Estimates for ideal, clean interfaces

{"formula": "film of tetragonal TiAl(101) on rhombohedral BiAlO3(11-20)", "xc": "ML-predicted r2SCAN+rVV10", "remark": "this method failed a lab check: work of separation", "work of separation [J/m²]": 3.1}
{"formula": "Im-3m Na(100) on Pnma PtGe(001)", "xc": "ML-predicted r2SCAN+rVV10", "work of separation [J/m²]": 1.5}
{"formula": "film of orthorhombic In4Te3(010) on tetragonal CdZnTe2(100) [zincblende (110)]", "xc": "ML-predicted r2SCAN+rVV10", "work of separation [J/m²]": 0.3}
{"formula": "film of rhombohedral RbLuSe2(11-20) on rhombohedral RbHoS2(11-20)", "xc": "ML-predicted r2SCAN+rVV10", "work of separation [J/m²]": 0.5}
{"formula": "film of rhombohedral BaSnF6(11-20) on cubic Mg2Sn(111)", "xc": "ML-predicted r2SCAN+rVV10", "work of separation [J/m²]": 0.7}
{"formula": "film of cubic CuAu3(100) on tetragonal IrO2(110)", "xc": "ML-predicted r2SCAN+rVV10", "work of separation [J/m²]": 2.2}
{"formula": "film of rhombohedral Y2C(0001) on hexagonal Ta5N6(0001)", "xc": "ML-predicted r2SCAN+rVV10", "work of separation [J/m²]": 2}
{"formula": "Fm-3m Ir2P(110) on P-43m Cu3VS4(110)", "xc": "ML-predicted r2SCAN+rVV10", "remark": "this method failed a lab check: work of separation", "work of separation [J/m²]": 1.5}